Ba₂Ca₃LaTl₅F₁₈ (#36) was studied in ML-DFT-r2SCAN, where its density equals 6.00 g/cm³.
Hf₆AlNi₃PdO₃ (#38) was studied in ML-DFT-r2SCAN, where its real part of the dielectric function at 633 nm equals 3.8.